Ba(110) bonded to WO3(−101) by ML-r²SCAN+rVV10 with HSE06 band edges → φ_Bn -0.10 eV
Mn12Ge5 [C2/m] by ML-DFT-r2SCAN → average linear thermal expansion coefficient at 300 K 18.0 10⁻⁶/K
HfNbSi(112) surface [I4/mmm, #139] by ML-DFT-PBEsol → surface energy σ 2.25 J/m^2
Se-Ge-Sb glass (27 at.% Ge and 22 at.% Sb, balance Se) by ML-DFT-HSE06 (remark: a learned potential made the glass) → estimated bandgap energy with band tails omitted 1.71 eV